# Output of a DFT surrogate for materials that may not exist

1. SrGa₂P₄O₁₄ (P-1, No. 2): ML-r2SCAN shifted to the HSE06 gap refractive index at 589 nm 1.6
2. Sr₂CoS₃O₉ (P-1, No. 2): ML-r2SCAN+U shifted to the HSE06 gap refractive index at 589 nm 1.7